Estimates, from a fitted model

Columns: ML-estimated volume per atom [Å³]; ML-estimated formation enthalpy [eV/atom]
cesium hexafluorophosphate: 16.95 -3.00
CuSrGe4O10: 13.15 -2.03
Cu6MnBa4Ge2O15: 14.19 -1.89
Si2VH4O3 [#15]: 11.14 -1.40
NAs: 15.14 0.16
NaP4BrO6: 16.47 -1.89
Ti13H6O4B5: 9.80 -1.33
Fe9Al2Ge8H8O32: 10.60 -1.78